Estimates for ideal, clean interfaces

- Cu(111) on BeO(10−10) (wurtzite structure): ML-predicted r2SCAN+rVV10 (remark: this method failed a lab check: a work of adhesion's change between two substrates) reversible work per unit area to separate the interface into two free surfaces 0.67 J/m²
- Fm-3m Co(111) on P63/mcm Ti5Si3(0001): ML-predicted r2SCAN+rVV10 work per unit area to separate the interface into two free surfaces 4.33 J/m²
- Al(001)/MnP-type PtSi(111) stack: ML-predicted r2SCAN+rVV10 (remark: this method has passed no lab check, and failed one on pairs that react) reversible work per unit area to separate the interface into two free surfaces 2.57 J/m²
- I4/m Nb4N5(001) on Fm-3m CaSe(100): ML-predicted r2SCAN+rVV10 (remark: this method failed a lab check: work of separation) work per unit area to separate the interface into two free surfaces 0.78 J/m²
- Fm-3m NdSe(100) on R-3m Sb(01-15): ML-predicted r2SCAN+rVV10 work per unit area to separate the interface into two free surfaces 0.97 J/m²
- Rh(111)/N-terminated ε-Fe2N-type Ta$_{2}$N(11$\bar{2}$1) stack: ML-predicted r2SCAN+rVV10 (remark: this method has passed no lab check, and failed one on pairs that react) reversible work per unit area to separate the interface into two free surfaces 3.52 J/m²
- P4/mmm MnGa(001) on R-3c Ni3C(10-14): ML-predicted r2SCAN+rVV10 work per unit area to separate the interface into two free surfaces 4.29 J/m²
- TiSi$_{2}$(010) [Fddd] deposited on tetragonal TaAs(103): ML-predicted r2SCAN+rVV10 work per unit area to separate the interface into two free surfaces 2.08 J/m²
- Pt$_{3}$Sn(111)/rock salt-type CaO(001) stack: ML-predicted r2SCAN+rVV10 (remark: this method failed a lab check: a work of adhesion's change between two substrates) reversible work per unit area to separate the interface into two free surfaces 0.96 J/m²
- rhombohedral CrI$_{3}$(0001) deposited on orthorhombic LaOS(110): ML-predicted r2SCAN+rVV10 work per unit area to separate the interface into two free surfaces 0.37 J/m²
- WC-type ZrTe(11$\bar{2}$0) deposited on monoclinic Ni$_{3}$Sn$_{4}$(20$\bar{1}$): ML-predicted r2SCAN+rVV10 work per unit area to separate the interface into two free surfaces 1.9 J/m²
- R-3m CuInO2(01-12) on I41/amd YVO4(110): ML-predicted r2SCAN+rVV10 work per unit area to separate the interface into two free surfaces 0.95 J/m²
- hexagonal ScB$_{2}$(10$\bar{1}$1) deposited on orthorhombic BaPbO$_{3}$(121): ML-predicted r2SCAN+rVV10 (remark: this method failed a lab check: work of separation) work per unit area to separate the interface into two free surfaces 5.71 J/m²
- orthorhombic YCuS$_{2}$(100) deposited on TiO$_{2}$(100) [P4$_{2}$/mnm]: ML-predicted r2SCAN+rVV10 work per unit area to separate the interface into two free surfaces 0.83 J/m²
- Re(0001)/TaN(10$\bar{1}$0) (tungsten carbide type) stack: ML-predicted r2SCAN+rVV10 (remark: this method has passed no lab check, and failed one on pairs that react) reversible work per unit area to separate the interface into two free surfaces 3.15 J/m²
- Cr(110) on Li2O(110) (antifluorite structure): ML-predicted r2SCAN+rVV10 (remark: this method failed a lab check: a work of adhesion's change between two substrates) reversible work per unit area to separate the interface into two free surfaces 1.71 J/m²
- cubic YPt$_{3}$(100) deposited on orthorhombic Ru$_{5}$Si$_{3}$(100): ML-predicted r2SCAN+rVV10 work per unit area to separate the interface into two free surfaces 4.21 J/m²
- P63/mmc Ti2GaC(0001) on I4/mmm TiAl3(112): ML-predicted r2SCAN+rVV10 work per unit area to separate the interface into two free surfaces 3.95 J/m²
- cubic FeNi$_{3}$(111) deposited on fcc Pt(111): ML-predicted r2SCAN+rVV10 work per unit area to separate the interface into two free surfaces 4.47 J/m²
- Pm-3m PbTiO3(110) on Immm RbO(013): ML-predicted r2SCAN+rVV10 work per unit area to separate the interface into two free surfaces 0.4 J/m²
- cubic ZrMo$_{2}$(110) deposited on cubic Laves phase PrPt$_{2}$(110): ML-predicted r2SCAN+rVV10 work per unit area to separate the interface into two free surfaces 4.61 J/m²
- hexagonal BaAg$_{5}$(10$\bar{1}$0) deposited on tetragonal AgInSe$_{2}$(110): ML-predicted r2SCAN+rVV10 (remark: this method failed a lab check: work of separation) work per unit area to separate the interface into two free surfaces 1.5 J/m²
- hexagonal YB$_{2}$(11$\bar{2}$0) deposited on orthorhombic CrB(010): ML-predicted r2SCAN+rVV10 work per unit area to separate the interface into two free surfaces 3.98 J/m²
- orthorhombic YGe(001) deposited on kagome CoSn(10$\bar{1}$0): ML-predicted r2SCAN+rVV10 work per unit area to separate the interface into two free surfaces 2.35 J/m²